KAgIn2Se4 (space group I-4)
functional: ML-r²SCAN+rVV10
average electron effective mass: 0.162 mₑ

c-BN (001)–Nb3Pb interface
functional: ML-DFT (r2SCAN)
interface energy E_int: 3.44 J m-2

β-Al0.75Ga1.25O3/β-AlIn0.5Ga0.5O3 on β-Al0.75In0.5Ga0.75O3(−201)
functional: an ML model of a dielectric-dependent hybrid + SOC
remark: this method failed a lab check
conduction band discontinuity ΔE_c (positive if higher in the second layer): -0.12 eV

Ti2Ge3 (space group P-4c2), (001) surface
functional: ML-DFT (r2SCAN)
workfunction: 4.50 eV

(0001) Y3Be2B4 surface (space group P-3m1)
functional: ML-DFT (LDA)
workfunction: 3.82 eV

CaY3ScAg2SnS10 (space group Cmcm), (010) surface
functional: ML-DFT (r2SCAN)
ionization energy: 5.68 eV

Si (111)–Lu5Si3 interface, with segregated Ir
functional: ML-r²SCAN with HSE06 band edges
remark: this method failed a lab check
Φ_Bn: 0.25 eV

a-BSiLiOx (B:Si:Li = 45:37:18)
functional: ML-r²SCAN with HSE06's shift
remark: a learned potential made the glass; this method failed a lab check
predicted optical band gap E_g from the Tauc plot: 7.57 eV

ZrS2 (0001)/CdP2 (010) heterojunction
functional: ML-r²SCAN+rVV10 with HSE06 band edges
valence band discontinuity ΔE_v (positive if higher in the film): -0.98 eV

CaNiCl2F2 (space group P2_12_12_1)
functional: ML-r²SCAN+U+rVV10 and HSE06
low-frequency dielectric constant: 7.3

Au6AlSe2 (space group P2_1/m)
functional: ML-hybrid DFT (HSE06)
predicted electronic band gap: 0.00 eV

(100) Y2Os2Te7 surface (space group I4_1md)
functional: ML-DFT (r2SCAN)
surface energy γ: 0.45 J m-2

(001) Sr2ZnN2 surface (space group I4/mmm), from the bulk band edges
functional: ML-DFT (r2SCAN)
ionization energy: 1.90 eV

a-NbNaZrOx (Nb:Na:Zr = 49:29:22)
functional: ML-r²SCAN+rVV10
remark: a learned potential made the glass
energy of formation: -2.94 eV/atom

LaZnPS (space group P4/nmm), La on Zn's site, in the growth that favours it most
functional: ML-r²SCAN with HSE06 band edges
remark: further charges may be stable
midgap formation energy: 1.88 eV

La3Hf3NiMo2 (space group P3m1)
functional: ML-DFT (r2SCAN)
ω_p: 2.89 eV

LaGa3O6 (space group P63/mmc)
functional: ML-hybrid DFT (HSE06)
predicted electronic band gap: 4.08 eV

Sb (0001)–1L-WS2 interface
functional: ML-r²SCAN+rVV10
work per unit area to rigidly separate the interface: 0.25 J m-2

BiFeO3 (11-20)/Cu (100), coincidence cell 3
functional: ML-r²SCAN+rVV10
remark: this method failed a lab check
work of separation: 1.76 J m-2

GaSb (001)–NbRh interface
functional: ML-r²SCAN with HSE06 band edges
remark: this method failed a lab check
Φ_Bn: 0.40 eV

(12-1) ScInAl2O6 surface (space group P2_1/m)
functional: an ML model of the study of adsorption in HSE06+D4 (starting from r²SCAN's structures)
HSE06+D4 adsorption energy of nitrogen: 1.90 eV

a-PbTiBiBOx (Pb:Ti:Bi:B = 44:23:16:17)
functional: ML-DFT (r2SCAN)
remark: a learned potential made the glass
low-frequency dielectric constant: 20.8

(20-21) VCrMoRh9 surface (space group P6/mmm)
functional: ML-BEEF-vdW, on RPBE's structures
E_ads(O) from BEEF-vdW: -0.93 eV

Ni8B12O25 (space group Cm)
functional: ML-hybrid DFT (HSE06)
predicted electronic band gap: 2.87 eV

PbS (100)/Ni3P (110)
functional: ML-r²SCAN+rVV10
remark: this method failed a lab check
work of separation: 1.22 J m-2

Ta2Cr2GaGeC2 (space group P-3m1)
functional: ML-DFT (r2SCAN)
ω_p: 2.84 eV

a-Ge–Se–S (21 at.% Ge, 48 at.% Se and 31 at.% S)
functional: ML-DFT (r2SCAN)
remark: a learned potential made the glass
low-frequency dielectric constant: 6.52

CaIn2Ge2F9 (space group C2/c)
functional: ML-r²SCAN and r²SCAN+rVV10
low-frequency dielectric constant: 15.2

β-Al0.75In0.5Ga0.75O3/β-(Al0.75Ga0.25)2O3 heterojunction grown on β-Al1.5In0.5O3(001)
functional: an ML model of a dielectric-dependent hybrid + SOC
remark: this method failed a lab check
conduction band discontinuity ΔE_c (positive if higher in the second layer): 1.22 eV

GaAsSb (Sb content 50%)/AlAsSb (Sb content 50%) heterojunction grown on GaSb(001)
functional: ML-HSE06 + SOC
remark: this method failed a lab check
valence band discontinuity ΔE_v (positive if higher in the first layer): 0.49 eV

TaB2 (0001)/Na3P (0001)
functional: ML-r²SCAN+rVV10
remark: this method failed a lab check
work of separation: 1.04 J m-2

TaNbCl8 (space group Cm)
functional: ML-r²SCAN+rVV10
G: 9.3 GPa